A fitted model's guesses for real and hypothetical materials.

Crystal & Functional & Remark & Result \\
\hline
IrTe$_{2}$/AlN(000$\bar{1}$) & ML-r2SCAN with HSE06 band edges & this method failed a lab check & Schottky barrier to the conduction band 3.64 eV \\
a-Ge$_{22}$Se$_{64}$Te$_{14}$ & ML-DFT (r2SCAN) & a learned potential made the glass & static relative permittivity ε$_{r}$ 9.9 \\